Neither calculated nor measured, every value below is a machine-learned model's estimate of what the named method would find. Some random noise has been added.

Our surrogate HSE06 estimate of the interstitial trapping energy for germanium containing Ni at an interstitial site attached to a monovacancy with two In substituted in its first shell (remark: all defects neutral) is about 2.0 eV.
Next is SiGe, ordered as zinc blende (the real alloy is random) containing one S atom in place of a host Ge atom and interstitial Cu as nearest neighbours (remark: all defects neutral), where surrogate HSE06 puts the pair binding energy at 0.7 eV.
Modelling a single Cr interstitial trapped by the Ga2V cluster in Ge (remark: all defects neutral) with surrogate HSE06, one finds that the binding energy of the added interstitial is 2.5 eV.
The surrogate HSE06 number for the pair binding energy (neutral charge states, negative if unbound) of the Cr-on-Si substitution with an extra Hf atom between lattice sites as its nearest neighbour in Si is 2.6 eV.
Within surrogate HSE06, the binding energy (energy released when two neutral defects form a neutral pair) for Ru substituting for Si as a nearest neighbour of an interstitial Nb atom in Si comes to about 1.7 eV.
Entry for a vacancy decorated with one Se and three B on adjacent substitutional sites in silicon: surrogate HSE06 overall cluster binding energy (all species neutral, positive when more stable than the fully separated parts) = about 4.38 eV.
The binding energy (drop in energy from two distant neutral defects to one neutral pair) that surrogate HSE06 assigns to the 1NN complex of substitutional P on the Si site with a single Pd atom replacing Si in SiGe, ordered as zinc blende (the real alloy is random) is 1.5 eV.
Within the surrogate HSE06 approximation, the defect-defect binding energy for a substitutional Ba atom adjacent to an extra Zr atom between lattice sites in silicon (remark: all defects neutral) takes the value 2.7 eV.
The short answer is that the surrogate HSE06 binding energy (energy released when two neutral defects form a neutral pair) for an extra Cr atom between lattice sites and the S interstitial on neighbouring sites in SiGe (F-43m) is about 1.0 eV.
The entry for Ge (Fd-3m) containing an interstitial C atom and a single B interstitial as nearest neighbours (remark: all defects neutral) records the surrogate HSE06 defect-pair binding energy as 3.4 eV.
Evaluating the binding energy for the 1NN complex of Cr at a site normally held by Ge with Si substituting for Ge in germanium (remark: all defects neutral) with surrogate HSE06 gives 0.2 eV.
Using surrogate HSE06, we find that the sequential binding energy (energy with which the preformed neutral cluster holds one further neutral interstitial) for the complex formed when the Ta_i defect joins the vacancy-centred BiV cluster in Ge is 3.0 eV.
